Estimates for ideal, clean interfaces

Q: What does ML-predicted r²SCAN+rVV10 give for Pm-3m FeRh(100) on P4/mmm TiAl(110)?
A: The work of separation is 3.74 J/m².

Q: What does ML-predicted r²SCAN+rVV10 give for cubic YPd3(100) deposited on wurtz-stannite Cu2MgSiSe4(010) (remark: this method failed a lab check: work of separation)?
A: The work of separation is 1.5 J/m².

Task: estimate the ML-predicted r²SCAN+rVV10 result for cubic SrTl(111) deposited on cubic C(111) (remark: this method failed a lab check: work of separation).
Answer: work of separation 2.36 J/m²

Task: estimate the ML-predicted r²SCAN+rVV10 result for tetragonal Zr2Si(001) deposited on bct In(110).
Answer: work of separation 2.6 J/m²

Q: What does ML-predicted r²SCAN+rVV10 give for P42/mnm MoO2(101) on R-3c InF3(0001) (remark: this method failed a lab check: work of separation)?
A: The work of separation is 1.55 J/m².

Task: estimate the ML-predicted r²SCAN+rVV10 result for tetragonal Ti3Ge(101) deposited on tetragonal TiAl(101).
Answer: work of separation 3.44 J/m²

Q: What does ML-predicted r²SCAN+rVV10 give for Pnma IrSi(101) on C2/c GdNbO4(110) (remark: this method failed a lab check: work of separation)?
A: The work of separation is 1.21 J/m².

Task: estimate the ML-predicted r²SCAN+rVV10 result for orthorhombic Sr3As4(110) deposited on cubic Li2S(110).
Answer: work of separation 0.62 J/m²